* amorphous Sc0.55B0.45O0.93N0.38: ML-r2SCAN+rVV10 (remark: a learned potential made the glass) mass density (ρ) 3.16 g/cm^3
* monoclinic Sn6O7 (P21/m): ML-DFT-r2SCAN isotropic average of the lattice thermal conductivity tensor at 300 K without isotopic disorder (phonon Boltzmann equation, r2SCAN meta-GGA) 3.4 W/mK
* orthorhombic CaLa3Ta6Ag3O22 (Imma): ML-DFT-r2SCAN formation energy per atom -2.99 eV per atom
* tetragonal KBaTaO4 (P4/nmm): ML-r2SCAN+rVV10 K0 98 GPa
* Pa-3 PdSb2(111) on F-43m GaAs(110): ML-r2SCAN+rVV10 (remark: this method failed a lab check) separation work 1.24 J m-2
* Sm11Ni4Ge9 (Cmmm), neutral Sm vacancy, Sm-rich: ML-DFT-r2SCAN defect formation energy 2.88 eV
* TiSe2–single-layer SnS interface: ML-r2SCAN+rVV10 with HSE06 band edges (remark: this method failed a lab check) Schottky barrier height for electrons 1.88 eV
* Al0.125Ga0.875As–Zn0.875Mg0.125Se heterointerface on Ge(110): ML-HSE06+SOC (remark: this method failed a lab check) VBO (first layer − the second layer) 1.02 eV